Surrogate-model predictions

Compound	Method	Remark	Work of separation [J/m²]
cubic HfN (100)/monoclinic TaON (100) junction	estimated r2SCAN+rVV10	this method failed a lab check: work of separation	2.48
Pt3Sn(111) on CaCO3(10−14) (calcite structure)	estimated r2SCAN+rVV10	this method failed a lab check: a work of adhesion's change between two substrates	0.66
Im-3m Fe(110) on Pnma PtGe(101)	estimated r2SCAN+rVV10	-	3.52
hexagonal PtSb (10-11)/tetragonal SrAu2O4 (112) junction	estimated r2SCAN+rVV10	this method failed a lab check: work of separation	1.95
hexagonal La (0001)/tetragonal SnO (001) junction	estimated r2SCAN+rVV10	this method failed a lab check: work of separation	0.93
Fd-3m HfW2(100) on Pm-3n Mo3Si(100)	estimated r2SCAN+rVV10	-	5.49
Pm-3m PrB6(111) on P-6m2 WC(10-10)	estimated r2SCAN+rVV10	-	2.94
tetragonal Nb4N5 (100)/hexagonal GaS (0001) junction	estimated r2SCAN+rVV10	this method failed a lab check: work of separation	0.65
Sn-ended 211 MAX-type Ti2SnC (0001)/Pt3Sn (111) interface	estimated r2SCAN+rVV10	this method has passed no lab check, and failed one on pairs that react	2.55
P63/mmc Mg(0001) on P63/mmc WB2(0001)	estimated r2SCAN+rVV10	-	3.51
Immm CsS(010) on P-3m1 MgBr2(0001)	estimated r2SCAN+rVV10	-	0.17
rutile-type RuO2 (100)/CsCl-type TiRe (111) junction	estimated r2SCAN+rVV10	-	5.21
Amm2 BaTiO3(100) on P63/mmc Al5C3N(0001)	estimated r2SCAN+rVV10	-	1.81
orthorhombic Cu2SnTe3 (010)/rhombohedral CuInO2 (01-12) junction	estimated r2SCAN+rVV10	this method failed a lab check: work of separation	0.79
monoclinic Nb2Se (100)/CsCl-type TiRe (110) junction	estimated r2SCAN+rVV10	-	3.37
CrB-type NiB (010)/bixbyite Gd2O3 (110) junction	estimated r2SCAN+rVV10	this method failed a lab check: work of separation	1.1